Machine-learning estimates, not calculations

We ran ML-estimated r2SCAN+rVV10 on YGe3(010) on a palladium(110) substrate and found that its work of separation is 4.59 J m-2.
When LaRh(010) on a dicalcium germanide (001) substrate is calculated with ML-estimated r2SCAN+rVV10 (remark: this method failed a lab check: work of separation), the work of separation is 1.13 J m-2.
We ran ML-estimated r2SCAN+rVV10 on iron monoboride (001) on a neodymium scandate (001) substrate (remark: this method failed a lab check: work of separation) and found that its work of separation is 1.69 J m-2.
We ran ML-estimated r2SCAN+rVV10 on P-3m1 HfS2(0001) on P42/mnm MgF2(110) and found that its work of separation is 0.24 J m-2.
We ran ML-estimated r2SCAN+rVV10 on strontium disulfide (112) on a Sm2O2Te(103) substrate and found that its work of separation is 0.87 J m-2.
When titanium monoboride (101) (FeB type) covered by ruthenium(0001) is calculated with ML-estimated r2SCAN+rVV10 (remark: this method has passed no lab check, and failed one on pairs that react), the work of separation is 4.64 J m-2.
We ran ML-estimated r2SCAN+rVV10 on VIr3(111) on an yttrium orthoaluminate (110) substrate (remark: this method failed a lab check: work of separation) and found that its work of separation is 1.86 J m-2.
We ran ML-estimated r2SCAN+rVV10 on P6322 Ni3N(0001) on Fm-3m BaF2(111) (remark: this method failed a lab check: work of separation) and found that its work of separation is 0.75 J m-2.